These calculated values have been blurred a little, so none is exact.

According to approximate DFT-HSE06, the impurity energy difference (In0.25Ga0.75N bulk minus GaN bulk) for interstitial F at the In0.25Ga0.75N/GaN(0001) interface (2.85 x 10^14 cm^-2) equals -0.76 eV.
The entry for the complex formed by substitutional phosphorus and substitutional gallium (P_Si–Ga_Si) in c-Si records the approximate DFT-r2SCAN lowest calculated energy vs. the NN pair (charge 0, separation 3.85 Å) as 0.52 eV.
If approximate DFT-HSE06 is used for the complex formed by a vacancy on the yttrium sublattice and substitutional zirconium on the yttrium site (V_Y–Zr_Y) in bixbyite Y2O3 (remark: the host may rearrange around Zr_Y–v_Y(+2); the host may rearrange around v_Y(+2); a lower state of v_Y(+2) may be missing), the resulting binding energy of the complex (isolated defects minus complex) for Fermi level at the host's own trapped hole's level is about -0.52 eV.
Based on approximate DFT-HSE06, the E(solute at interface) − E(solute in bulk InP) for Sc replacing Al or In at the interface of In0.5Al0.5As grown on InP(001) (1.43 x 10^14 cm^-2) is estimated at about 0.1 eV.
If approximate r2SCAN+rVV10 with HSE06 band edges is used for the chalcopyrite AgGaTe2(101)/tetragonal BaTe2(100) heterointerface, the resulting band offset VBM(AgGaTe2) − VBM(BaTe2) is about -0.20 eV.
Density functional theory with approximate DFT-HSE06 puts the binding energy of the complex (isolated defects minus complex) for neutral defects for the complex formed by substitutional silicon on the indium site and substitutional nitrogen on the phosphorus site (Si_In–N_P) in zinc-blende InP at about 0.2 eV.
Going by approximate DFT-HSE06, the metastable acceptor level (0/-) below E_c for the complex formed by hydrogen at an interstitial site and a vacancy on the tellurium sublattice (H_i–V_Te) in sphalerite ZnTe (remark: the host may rearrange around v_Te–H_i(-1); v_Te–H_i can rearrange into a lower defect) should be about 1.30 eV.
Using approximate r2SCAN+rVV10 with HSE06 band edges, we find that the band offset CBM(Ta2O5) − CBM(MgCN2) for the monoclinic Ta2O5(100)/rhombohedral MgCN2(01-12) heterointerface is -2.0 eV.
The approximate r2SCAN with HSE06 band edges result for the Φ_Bp of Mo2C on H-terminated diamond(110) (remark: this method failed its lab check) is about 0.0 eV.
Using approximate DFT-r2SCAN, we find that the upper-bound estimate of the three-dimensional migration energy barrier for B_i migration in wurtzite BeO (q=-1) is 1.8 eV.
The migration barrier for 3D percolation for K_i migration in ordered zinc-blende InGaAs2 (q=+1), according to approximate DFT-r2SCAN, is 1.48 eV.
Approximate DFT-r2SCAN puts the migration barrier for 3D percolation for arsenic-vacancy-assisted migration of arsenic-site nitrogen in zinc-blende AlAs (q=+1) at about 3.30 eV.
The table lists the approximate HSE06+SOC band offset VBM(In0.125Al0.875As0.875P0.125) − VBM(InP) for the In0.125Al0.875As0.875P0.125/InP interface grown on InP(001) as 0.05 eV.
Method: approximate DFT-r2SCAN; property: change in the band discontinuities (Si0.5Ge0.5 minus germanium); structure: C in place of Ge or Si at the interface of Si0.5Ge0.5 on Ge(001) (1.55×10¹⁴ per cm²) (remark: the alloy is an ordered stand-in); value: 0.02 eV.
With exchange and correlation described by approximate DFT-HSE06, the binding energy of the complex (isolated defects minus complex) for neutral defects for the boron–vacancy pair (V_C–B_C) in diamond (C) is 3.4 eV.
Result for Cr_i migration in zinc-blende ZnS (q=+1, unpaired electrons: 5), approximate DFT-HSE06 level, migration barrier for 3D percolation: 0.26 eV.
